We used a machine-learned model to estimate what the named method would give for every value below; these are not calculations or measurements. Some random noise has been added.

Density functional theory with surrogate r2SCAN puts the bulk-to-interface segregation energy for a single nitrogen atom replacing Si where HfRh meets Si (111) (remark: an idealized interface) at about -2.5 eV.
Within the surrogate r2SCAN approximation, the dopant segregation energy for a-TiZrO₄ on Ge (001) with an extra manganese atom between lattice sites at the interface (remark: an idealized interface; a learned potential made the glass) takes the value -1.88 eV.
The surrogate HSE06 number for the binding energy E_b (neutral pair from neutral constituents, isolated defects minus complex) of a vacancy of Te next to C on Te's site in zinc-blende CdTe (F-43m) is about 1.6 eV.
[surrogate HSE06] The binding energy (positive if they attract) (between neutral defects) for a pair made of substitutional Pd on the Ge site and an interstitial Cr atom in α-quartz germanium oxide (P3₁21, #152) is about 7.25 eV.
With the surrogate r2SCAN functional, the segregation energy for interstitial chromium at the interface between NiSi₂ (fluorite type) and Si (110) (remark: an idealized interface) works out to -2.18 eV.
